formula; symmetry; functional; intensity reflection coefficient at 633 nm [%]
Au3 Ga3 Mn1; P6₃/m, no. 176; ML-r2SCAN; 66